Formula & Space group & Case & Functional & E$_{vac}$ − E$_{VBM}$ [eV] \\
\hline
GaAsO4 & P3121 & (01-12) surface, from the bulk band edges & ML-HSE06 & 9.8 \\